These calculated values have been blurred a little, so none is exact.

Within approximate r²SCAN+rVV10 with HSE06 band edges, the electron barrier from the substrate into the film for Ba<sub>2</sub>ZnN<sub>2</sub> (101)/tetragonal lead titanate (100) comes to 0.35 eV.
The approximate r²SCAN+rVV10 with HSE06 band edges electron barrier from the substrate into the film for tin monoxide (001)/barium tungstate (001) is about -2.0 eV.
Here the electron barrier from the substrate into the film for Pm-3m CsAu(110) on P-43n Ag3PO4(110) is given by approximate r²SCAN+rVV10 with HSE06 band edges as 0.36 eV.
Approximate r²SCAN+rVV10 with HSE06 band edges electron barrier from the substrate into the film for magnesium ditelluride (100)/strontium indate (001): 0.4 eV.
If you need the electron barrier from the substrate into the film for barium hydride chloride (001)/barium hydride iodide (001), approximate r²SCAN+rVV10 with HSE06 band edges gives about 0.54 eV.
We report the approximate r²SCAN+rVV10 with HSE06 band edges electron barrier from the substrate into the film for I-42m Cu2HgGeS4(001) on F-43m GaAs(100) as -1.5 eV.
